Surrogate-model predictions

Task: estimate the surrogate r2SCAN+rVV10 result for a film of Cu2HgSiSe4(010) (Pmn2_1) on silicon(111) (Fd-3m).
Answer: work of separation 1.39 J m-2

Q: What does surrogate r2SCAN+rVV10 give for a film of magnesium diboride (10-11) (P6/mmm) on tantalum(111) (Im-3m)?
A: The work of separation is 3.58 J m-2.

Task: estimate the surrogate r2SCAN+rVV10 result for a film of dimolybdenum carbide (101) (Pbcn) on zirconium(10-11) (P6_3/mmc).
Answer: work of separation 4.71 J m-2

Q: What does surrogate r2SCAN+rVV10 give for a film of Co2MnSn(100) (Fm-3m) on magnesium silicon arsenide (101) (I-42d) (remark: this method failed a lab check: work of separation)?
A: The work of separation is 2.5 J m-2.

Task: estimate the surrogate r2SCAN+rVV10 result for Cmcm HfSi2(001) on I4/mcm Mo5Ge3(101).
Answer: work of separation 3.31 J m-2

Q: What does surrogate r2SCAN+rVV10 give for a titanium aluminide (101) coating on diamond-type carbon(111) (remark: this method failed its lab check)?
A: The work of separation is 2.19 J m-2.

Task: estimate the surrogate r2SCAN+rVV10 result for F-43m NiMnSb(110) on I-43d Bi4Si3O12(110) (remark: this method failed a lab check: work of separation).
Answer: work of separation 1.09 J m-2

Task: estimate the surrogate r2SCAN+rVV10 result for a film of scandium monogermanide (111) (Cmcm) on Ta2GaC(0001) (P6_3/mmc).
Answer: work of separation 3.71 J m-2